Estimated by a model fitted to DFT

ML-estimated r²SCAN+rVV10 gives CuAlS$_{2}$(101) on top of AlInAs$_{2}$(112) [zincblende (110)] a W$_{sep}$ of 0.8 J/m2.

ML-estimated r²SCAN+rVV10 predicts that Im-3m W(110) on P63/m LaBr3(10-10) (remark: this method failed a lab check: work of separation) has a W$_{sep}$ of 0.56 J/m2.

ML-estimated r²SCAN+rVV10 predicts that Y$_{2}$C(10$\bar{1}$4) on top of ScGe$_{2}$(001) has a W$_{sep}$ of 2.01 J/m2.

ML-estimated r²SCAN+rVV10 gives TbZn(110) on top of Ag$_{3}$PO$_{4}$(110) (remark: this method failed a lab check: work of separation) a W$_{sep}$ of 3.11 J/m2.

ML-estimated r²SCAN+rVV10 gives cubic GaN(110) on top of hexagonal MoS$_{2}$(0001) a W$_{sep}$ of 0.34 J/m2.

ML-estimated r²SCAN+rVV10 predicts that Pm-3m SmRh(111) on Cmcm CaTi2O4(001) has a W$_{sep}$ of 2.41 J/m2.

ML-estimated r²SCAN+rVV10 gives Im-3m W(100) on P63/mcm Zr5Ge3(10-10) a W$_{sep}$ of 4.84 J/m2.

ML-estimated r²SCAN+rVV10 gives ZrB$_{2}$(10$\bar{1}$1) on top of FeGa$_{3}$(101) (remark: this method failed a lab check: work of separation) a W$_{sep}$ of 3.6 J/m2.